Compound & Space group & System & Functional & Remark & Result \\
\hline
CoSi₂ (111)/single-layer MoS₂ contact & - & - & ML-r2SCAN+rVV10 & - & work per unit area to rigidly separate the interface 0.37 J m-2 \\
AlAg₃P₂(101̄0) surface & P6₃/mmc, #194 & - & ML-RPBE & - & DFT-RPBE adsorption energy E_ads of H -0.04 eV \\
MgGa2Se4 & I-4 & - & an ML model of an optimally tuned hybrid with spin-orbit coupling & - & predicted band gap 3.48 eV \\
glassy Ge–Sb–Se (25 at.% Ge, 12 at.% Sb and 63 at.% Se) & - & - & ML-r2SCAN with HSE06's shift & a learned potential made the glass; this method failed a lab check & predicted Tauc optical gap 1.56 eV \\
Nb₃Ga deposited on AlSb (001) & - & - & ML-r2SCAN with HSE06 band edges & this method failed a lab check & electron injection barrier 1.00 eV \\
glassy Ga–Sb–Se–S (28 at.% Ga, 24 at.% Sb, 7 at.% Se and 41 at.% S) & - & - & ML-r2SCAN+D3 & a learned potential made the glass & predicted band gap excluding tail states 1.61 eV \\
Sr4GeN4 & C2/c & Al on Ge's site & an ML model of the study of a defect (r2SCAN, against HSE06's band edges) & further charges may be stable & defect formation energy (DFE) with EF at the center of the band gap, under defect-favoring growth conditions 0.82 eV \\
GaLuTe₃ & Pnma, #62 & neutral missing tellurium atom, Te-rich growth conditions & ML-HSE06+D3 & - & defect formation enthalpy ΔHf 2.19 eV \\